None of the values below was calculated or measured; each is a machine-learned estimate of what the named method would yield. Some random noise has been added.

The surrogate DFT-r2SCAN data give the segregation energy (energy change on moving the dopant from inside the semiconductor to its most stable interface site) for Al on the Ge sublattice located at the Ge(111)/Nb boundary (remark: an idealized interface) as -1.1 eV.
The surrogate DFT-HSE06 prediction for the binding energy Eb for neutral defects (energy cost of separating the pair) of a boron-on-germanium substitution complexed with interstitial carbon (B_Ge–C_i) in α-quartz GeO2 (P3121, #152) is 3.83 eV.
What does surrogate DFT-HSE06 give for the binding energy (positive if they attract) (between neutral defects) of a vacancy of Sr next to Se on O's site in tetragonal SrTiO3 (I4/mcm)? about 1.2 eV.
When the Feᵢ-Sᵢ associate in c-boron nitride is treated with surrogate DFT-HSE06, the binding energy (neutral defects, positive means attraction) is about 4.2 eV.
Using surrogate r2SCAN+rVV10, we find that the relaxed work of separation (cost per unit area of detaching the film, with the impurity on the more favourable face) for the interface between W(110) and CaZrO₃(001) containing O impurities at 3.3e14 cm⁻² (remark: this method failed a lab check: a work of adhesion's change between two substrates) is 2.00 J/m².
If you need the binding energy E_b (neutral pair from neutral constituents, energy cost of separating the pair) for the Co–Cr complex (Co_{Ge}–Cr_{i}) in zinc-blende Si0.5Ge0.5 (an ordered alloy), surrogate DFT-HSE06 gives 2.3 eV.
Within surrogate DFT-HSE06, the trapping energy (energy released when the neutral cluster binds one more neutral interstitial) for interstitial Zr trapped by a vacancy whose nearest neighbours include four N in diamond-cubic Ge (Fd-3m) comes to 3.3 eV.
Evaluating the binding energy (neutral pair from neutral constituents, positive means attraction) for Cr$_{W}$–Ba$_{W}$ in tungstenite (WS$_2$) (P6$_3$/mmc, hexagonal) with surrogate DFT-HSE06 gives 0.9 eV.
Here the binding energy (positive if they attract) (between neutral defects) for the Mo–Pd complex (Mo$_{\mathrm{i}}$–Pd$_{\mathrm{i}}$) in fluorite CaF$_{2}$ is given by surrogate DFT-HSE06 as about 0.8 eV.
The short answer is that the surrogate r2SCAN+rVV10 work of separation (relaxed, with the impurity staying on whichever surface gives the lower energy) for the Na(110)/SrF₂(111) stack with 9.7 P atoms per square nanometre between the layers (remark: this method failed a lab check: a work of adhesion's change between two substrates) is 0.5 J/m².
The entry for the vacancy-centred AlSiV cluster in Ge records the surrogate DFT-HSE06 total neutral-cluster binding energy as 0.5 eV.
Method: surrogate DFT-HSE06; property: pairing energy for neutral pair from neutral constituents (energy cost of separating the pair); structure: a N-on-Sb substitution complexed with a Cl-on-Sb substitution (N_Sb–Cl_Sb) in gallium antimonide; value: 0.7 eV.
The relaxed work of separation (cost per unit area of detaching the film, with the impurity on the more favourable face) for the interface between Mg(0001) and Mo₂C(111) containing Al at a coverage of 0.42 ML (remark: not checked against measurements), according to surrogate DFT-r2SCAN, is 2.0 J/m².
The pairing energy (neutral defects, energy cost of separating the pair) for the Mn–Te complex (Mn_i–Te_O) in hafnon (hafnium orthosilicate), according to surrogate DFT-HSE06, is about 0.4 eV.
